Surrogate-model predictions

Al2O3 (C2/m), Mo migration by the interstitial mechanism, θ-phase, charge 0 / ML-estimated r²SCAN / migration barrier: 0.52 eV
AlN, Alᵢ-Feᵢ pair / ML-HSE06 / binding energy (energy released on pairing) for Alᵢ[+3] + Feᵢ[+1] -> (Alᵢ-Feᵢ)[+4]: -1.33 eV
4H-SiC (P63mc), Be on C's site next to interstitial N / ML-estimated HSE06 (remark: shallow levels aren't counted) / (+3/+1) thermodynamic transition level above the valence band edge: 0.42 eV
monoclinic ZrO₂, Crᵢ-Oᵢ pair / ML-estimated HSE06 / binding energy (energy released on pairing) for Crᵢ[0] + Oᵢ[−2] -> (Crᵢ-Oᵢ)[−2]: 0.3 eV
MoS₂ (P6₃/mmc, #194), W diffusing interstitially, bulk 2H, singly positive / ML-predicted r²SCAN / migration barrier: 1.29 eV
InP, Ge_In-Se_P pair / surrogate HSE06 / binding energy (energy released on pairing) for Ge_In[+1] + Se_P[+1] + 2 e⁻ -> (Ge_In-Se_P)[0]: -0.37 eV
diamond cubic Si (Fd-3m), Cd on Si's site next to a vacancy of Si / estimated HSE06 / binding energy (energy released on pairing) for neutral defects: 2.9 eV
Sc2O3 (Ia-3), Mo migration by the interstitial mechanism, bixbyite, charge +2 / ML-predicted r²SCAN / migration barrier: 2.1 eV
α-quartz GeO₂, N_O-Zn_Ge pair / ML-predicted HSE06 (remark: shallow levels aren't counted) / (−1/−2) thermodynamic transition level below the conduction band edge: 1.75 eV
CdTe, F_Te-Fᵢ pair / ML-HSE06 / binding energy (energy released on pairing) for F_Te[+1] + Fᵢ[−1] -> (F_Te-Fᵢ)[0]: 0.99 eV
HfZrO₄ (Pc, #7), Si_Hf-Ta_Zr pair, an ordered alloy / ML-estimated HSE06 (remark: shallow levels aren't counted) / (+1/−1) thermodynamic transition level above the valence band edge: 4.78 eV
HfSiO₄ (I4₁/amd, #141), P_Si-Niᵢ pair / ML-estimated HSE06 (remark: shallow levels aren't counted) / (−3/−5) thermodynamic transition level above the valence band edge: 6.92 eV